Note: every value here is a machine-learned estimate of the named method's result; none was calculated or measured. Some random noise has been added.

We report the estimated r²SCAN+rVV10 film-substrate work of separation (including relaxation, with the impurity remaining on the surface where it is more stable) for AlF₃(011̄2) (rhombohedral trifluoride structure) coated with Pt₃Sn(111), with carbon at 2.1 atoms per nm² at the boundary (remark: this method failed a lab check: a work of adhesion's change between two substrates) as 0.6 J/m^2.
The estimated r²SCAN data give the work of separation (relaxed, with the impurity staying on whichever surface gives the lower energy) for MoN(101̄1) (δ-MoN structure) coated with W(110), with 9.3e14 fluorine atoms per square centimetre at the boundary (remark: not checked against measurements) as 1.3 J/m^2.
Our estimated r²SCAN+rVV10 estimate of the relaxed work of adhesion for NiGe(011) (MnP structure) covered first with a sheet density of 2.1e14 hydrogen atoms per cm² and then with RuAl(110) (remark: this method has passed no lab check, and failed one on pairs that react) is 3.1 J/m^2.
Using estimated r²SCAN+rVV10, we find that the interfacial work of separation for Al(001) deposited over a sheet density of 7.2e14 titanium atoms per cm² on Al₂O₃(0001) (corundum structure) (remark: this method failed a lab check: a work of adhesion's change between two substrates) is 1.8 J/m^2.
Based on estimated r²SCAN+rVV10, the relaxed work of separation for a layer of W(110) on a substrate of LaAlO₃(101̄4) (rhombohedral perovskite structure) with aluminum at a dose of 9.9e14 cm^-2 sandwiched between them (remark: this method failed a lab check: a work of adhesion's change between two substrates) is estimated at 2.1 J/m^2.
Entry for the CuPd(110)/In₂O₃(110) (bixbyite structure) stack with nitrogen at an areal density of 4.1 nm^-2 between the layers (remark: not checked against measurements): estimated r²SCAN film-substrate work of separation (including relaxation, with the impurity remaining on the surface where it is more stable) = about 0.9 J/m^2.
Method: estimated r²SCAN; property: relaxed film-substrate work of separation; structure: a layer of Cd(0001) on a substrate of Al-ended AlB₂(0001) (aluminium diboride structure) with hydrogen at 0.86 monolayer coverage sandwiched between them (remark: not checked against measurements); value: about 0.3 J/m^2.
If you need the relaxed separation energy per unit area for Co(0001) on Y₂SiO₅(1̄11) (X2 oxyorthosilicate structure) with 0.50 ML of sulfur between them (remark: this method failed a lab check: a work of adhesion's change between two substrates), estimated r²SCAN+rVV10 gives about 0.3 J/m^2.
The table lists the estimated r²SCAN+rVV10 interfacial work of separation (both surfaces relaxed, impurity retained by the one that binds it more strongly) for TiN(001) on TiO2-ended SrTiO₃(001) (cubic perovskite structure) with fluorine at an areal density of 7.9 nm^-2 between them (remark: this method failed a lab check: a work of adhesion's change between two substrates) as 1.2 J/m^2.
The estimated r²SCAN+rVV10 functional places the film-substrate work of separation (including relaxation, with the impurity remaining on the surface where it is more stable) for Sn(100) on Ti-ended Ti₃SiC₂(0001) (312 MAX structure) with oxygen at 3.1 atoms per nm² trapped beneath the film (remark: this method has passed no lab check, and failed one on pairs that react) at about 2.1 J/m^2.
We consider the Ru(0001)/NbC(001) (rock salt structure) interface after the addition of silicon at a dose of 1.4e15 cm^-2 (remark: not checked against measurements), for which the estimated r²SCAN separation energy per unit area (after relaxation, impurity kept on the side that minimizes the energy) is 1.92 J/m^2.
Estimated relaxed separation work (lower of the values for leaving the impurity on the film or on the substrate) for a film of Nb(110) on SrO-ended SrTiO₃(001) (cubic perovskite structure) with carbon at 9.9 atoms per nm² at the interface (remark: not checked against measurements) (estimated r²SCAN): 1.15 J/m^2.
Within the estimated r²SCAN+rVV10 approximation, the relaxed separation energy per unit area for the Pt(001)-on-ZrSiO₄(100) (zircon structure) interface carrying 8.2 atoms/nm² of oxygen (remark: this method failed a lab check: a work of adhesion's change between two substrates) takes the value about 1.36 J/m^2.
Based on estimated r²SCAN+rVV10, the work of separation (relaxed separated slabs minus the joined interface, per unit area, with the impurity on its preferred side) for an interface holding an amount of carbon equivalent to 0.60 ML between TiN(001) and AlF₃(011̄2) (rhombohedral trifluoride structure) (remark: this method failed a lab check: a work of adhesion's change between two substrates) is estimated at 0.5 J/m^2.
Method: estimated r²SCAN+rVV10; property: relaxed film-substrate work of separation; structure: the Al(111)/TaB(101) (CrB structure) junction incorporating 9.3 atoms of hydrogen per square nanometre (remark: this method has passed no lab check, and failed one on pairs that react); value: 1.7 J/m^2.
For the Nb(110)/V₂C(111) (ζ-Fe2N structure) junction incorporating nitrogen at an areal density of 6.7 nm^-2 (remark: this method has passed no lab check, and failed one on pairs that react), we find the estimated r²SCAN+rVV10 relaxed separation work to be about 4.34 J/m^2.
What does estimated r²SCAN give for the film-substrate work of separation (including relaxation, with the impurity remaining on the surface where it is more stable) of Ag(001) on TaSi₂(112̄1) (C40 structure) with chlorine at an areal density of 11.3 nm^-2 where the two meet (remark: not checked against measurements)? 0.52 J/m^2.
